Rough figures, taken from calculations and perturbed at random

According to approximate DFT-HSE06, the Ba-Sr pair (Ba_Hf–Sr_Hf) in baddeleyite-type HfO2 has an E_bind for Ba_Hf^-2 + Sr_Hf^-2 ⇌ (Ba_Hf-Sr_Hf)^-4 (energy released on pairing) of -0.34 eV. According to approximate DFT-HSE06, the Ca-Ti pair (Ca_Al–Ti_Al) in sapphire (Al2O3) has an E_bind for Ca_Al^-1 + Ti_Al^-1 ⇌ (Ca_Al-Ti_Al)^-2 (energy released on pairing) of -0.15 eV. At the approximate DFT-HSE06 level, the B-Mg pair (B_C–Mg_C) in diamond (C) shows a double acceptor level (−1/−2) above E_v of 3.95 eV. According to approximate DFT-HSE06, the Ga-Fe pair (Ga_Si–Fe_i) in diamond cubic Si [Fd-3m] has a donor level (+1/0) above E_v of 0.42 eV. According to approximate DFT-HSE06, a hafnium–oxygen divacancy (V_Hf–V_O) in ordered Hf0.5Zr0.5O2 [Pc] (an ordered alloy) (remark: v_Hf–v_O(-4) may not be converged; v_Hf can rearrange into a lower defect) has an E_bind for V_Hf^-4 + V_O^0 ⇌ (V_Hf-V_O)^-4 (energy released on pairing) of -0.05 eV. According to approximate DFT-HSE06, the Sc-C pair (Sc_Si–C_i) in 4H-SiC [P6_3mc] has a donor level (+1/0) above E_v of 1.89 eV. At the approximate DFT-HSE06 level, the La-Ti pair (La_Zr–Ti_Zr) in monoclinic ZrO2 (remark: the host may rearrange around La_Zr–Ti_Zr(+1)) shows a donor level (+1/0) above E_v of 0.49 eV. At the approximate DFT-HSE06 level, Ge on Ga's site next to O on N's site in wurtzite GaN [P63mc] shows a transition level (+2/0) above E_v of 2.64 eV.